Estimated by a model fitted to DFT

At the ML-HSE06 level, an extra, interstitial carbon atom beside hafnium replacing a silicon atom in beta-Si3N4 (space group P63/m) (remark: shallow levels aren't counted) shows a +2/+1 thermodynamic level (from VBM) of 0.95 eV. At the ML-predicted r2SCAN level, Cu atom at an interstitial site in the +2 charge state in GaP (zinc-blende) shows a migration barrier of 0.53 eV. According to ML-HSE06, Y in place of one Al atom beside S in place of one O atom in rhombohedral LaAlO3 (space group R-3c) has an association energy for S_O(+4) + Y_Al(0) → S_O–Y_Al(+4) of 0.58 eV. According to ML-predicted HSE06, Ca substituting for In next to substitutional Zn on the In sublattice in bixbyite In2O3 (space group Ia-3) has a binding energy with pair and constituents neutral of 1.09 eV. According to ML-r2SCAN, Bi_int carrying total charge +5 in ZrO2 (space group P42/nmc) (tetragonal) has a hopping barrier for long-range diffusion of 2.82 eV. According to ML-predicted HSE06, the first-neighbour pair formed by Al occupying one Si site and Se substituting for O in α-quartz SiO2 has a binding energy (positive if they attract) (Fermi level at the valence band's top) of 3.95 eV. According to ML-predicted HSE06, a complex of substitutional copper on the zirconium sublattice and a hafnium vacancy in HfZrO4 (space group Pc) (an ordered alloy) (remark: shallow levels aren't counted) has a -2/-3 thermodynamic level below the CBM of 3.59 eV. At the ML-HSE06 level, a missing Sn atom beside a Mg atom occupying a Sn site in litharge-type SnO shows a fixed-charge binding energy for Mg_Sn(0) + v_Sn(-2) → Mg_Sn–v_Sn(-2) of 0.36 eV.